Task: estimate the ML-r2SCAN+rVV10 result for RuS3Cl8 (space group P-1).
Answer: hole mass 9.0 m_e

Q: What does ML-r²SCAN give for Ac2CN2S2 (space group C2/m, #12)?
A: The hole mass is 1.58 m_e.